(SiO2)0.737(B2O3)0.117(MgO)0.145 glass; ML-r²SCAN+rVV10 (remark: a learned potential made the glass); mass density ρm 2.24 g/cm3